| crystal | theory | remark | Schottky barrier to the conduction band [eV] |
|---|---|---|---|
| I4/mcm Hf2Ge(211) on Cmcm DyCl3(010) | ML-r²SCAN+rVV10 with HSE06 band edges | this method failed a lab check; 4f levels left out | 0.27 |
| Pm-3m MgAg (110) on I4/mmm Rb2HgO2 (001) | ML-r²SCAN+rVV10 with HSE06 band edges | this method failed a lab check | 2.51 |